- ScZrMnH2 in C2/m: ML-r2SCAN Curie–Weiss temperature 12 K